Surrogate-model predictions

| Formula | Method | Remark | Result |
|---|---|---|---|
| In(101) coating on diamond-structured C(111) | ML-estimated r²SCAN+rVV10 | this method failed its lab check | separation work 0.5 J m-2 |
| RuAl(110) coating on ZnWO4(010) | ML-estimated r²SCAN+rVV10 | this method failed a lab check: a work of adhesion's change between two substrates | separation work 1.2 J m-2 |
| Pnma BaSi2O5(100) on top of Pnnm InS(010) | ML-estimated r²SCAN+rVV10 | - | ideal work of separation (W_sep) 0.3 J m-2 |
| I4/mmm WSi2(110) on top of Fm-3m RbF(100) | ML-estimated r²SCAN+rVV10 | this method failed a lab check: work of separation | ideal work of separation (W_sep) 0.8 J m-2 |